Properties predicted by machine learning for materials that may not exist (not simulated directly):

## (001) orthorhombic AlTa3 surface (Pmna)
ML-r²SCAN+rVV10 results
E_vac − EF: 4.63 eV